Estimates from a network trained on simulations for real and hypothetical materials (not calculations).

[ML-DFT-r2SCAN] a-HfSiO₄ with a Sr₃Ta metal gate (remark: a learned potential made the glass): work per unit area to separate the interface without relaxation = 2.68 J/m^2
[ML-r²SCAN with HSE06's shift] Te-Sb-Ge glass (34 at.% Sb and 5 at.% Ge, balance Te) (remark: a learned potential made the glass; this method failed a lab check): estimated optical gap E_opt from Tauc extrapolation = 0.66 eV
[ML-DFT-HSE06] Hg₄BeSe₅ in I4̄, Br dopant on a Se site (Br_Se) (remark: further charges may be stable): (+/0) defect level above the top of the valence band = 0.60 eV
[ML-r²SCAN+rVV10] K₂IO₅ in Fmm2: m_h = 10.3 mₑ
[ML-DFT-r2SCAN] hafnium lanthanum aluminum oxide glass (La/(Hf+La+Al) = 0.22, Al/(Hf+La+Al) = 0.21) (remark: a learned potential made the glass): static dielectric constant ε_0 = 18.6
[ML-DD-RSH-CAM] Si in Fd3̄m, W at an interstitial site (Wᵢ) (remark: further charges may be stable): (+/0) defect level above the top of the valence band = 0.45 eV
[an ML model of the study of a defect (r²SCAN+rVV10, against HSE06's band edges, with one trapped carrier's self-interaction removed)] CsPuSnSe3 in P21/m, Se on Sn's site (remark: further charges may be stable): defect formation enthalpy at mid-gap E_F under the growth conditions most favourable to the defect = 1.22 eV
[ML-DFT-r2SCAN] Al in P4132, dilute Ta solute: heat of solution with respect to the pure elemental solute = -0.54 eV